Estimates for ideal, clean interfaces

Compound, Method, Work of separation [J/m^2]
cubic YbPd(110)/tetragonal CoPt(100) junction, surrogate r2SCAN+rVV10, 3